Estimates for ideal, clean interfaces

estimated r²SCAN+rVV10 predicts that V3Sb(100) [Pm-3n]/CdS(11-20) [P6_3mc] (remark: this method failed a lab check: work of separation) has a work of separation of 2.17 J/m².
estimated r²SCAN+rVV10 gives Nb3Si(100) [P4_2/n]/MoGe2(101) [Pnma] a work of separation of 3.65 J/m².
estimated r²SCAN+rVV10 predicts that Mo(100) [Im-3m]/Ta3AlC2(0001) [P6_3/mmc] has a work of separation of 5.13 J/m².
estimated r²SCAN+rVV10 predicts that Cmcm YGe(111) on Fm-3m Ac(110) has a work of separation of 1.42 J/m².
estimated r²SCAN+rVV10 gives LaCuO3(10-14) [R-3c]/Re(10-11) [P6_3/mmc] a work of separation of 4.39 J/m².
estimated r²SCAN+rVV10 gives TiAl(101)/ZrO2(001) (baddeleyite type) (remark: this method failed a lab check: a work of adhesion's change between two substrates) a work of separation of 2.18 J/m².
estimated r²SCAN+rVV10 predicts that Ag2F(10-10) [P-3m1]/PdF4(010) [Fdd2] (remark: this method failed a lab check: work of separation) has a work of separation of 1.98 J/m².
estimated r²SCAN+rVV10 predicts that SrRuO3(010) [Pnma]/KZnF3(100) [Pm-3m] (remark: this method failed a lab check: work of separation) has a work of separation of 2.16 J/m².
estimated r²SCAN+rVV10 predicts that P42/mnm MoO2(101) on P-31c Ti6O(0001) has a work of separation of 5.15 J/m².
estimated r²SCAN+rVV10 gives Rh(100) [Fm-3m]/YP(100) [Fm-3m] a work of separation of 3.23 J/m².
estimated r²SCAN+rVV10 predicts that LaRu2(100) [Fd-3m]/TiW(111) [Fd-3m] [bcc (111)] has a work of separation of 4.7 J/m².
estimated r²SCAN+rVV10 gives Ta2Ni(211) [I4/mcm]/Mg2GeO4(111) [Fd-3m] (remark: this method failed a lab check: work of separation) a work of separation of 2.89 J/m².
estimated r²SCAN+rVV10 gives P6/mmm LaZn5(10-10) on Im-3m V(111) a work of separation of 3.65 J/m².
estimated r²SCAN+rVV10 gives Cmcm ScGe(111) on Pm-3m HfRu(110) a work of separation of 3.25 J/m².
estimated r²SCAN+rVV10 gives NaI(110) [Fm-3m]/K2S(111) [Fm-3m] a work of separation of 0.3 J/m².
estimated r²SCAN+rVV10 predicts that ZrRh3(111) [Pm-3m]/CuAl2(211) [I4/mcm] has a work of separation of 4.26 J/m².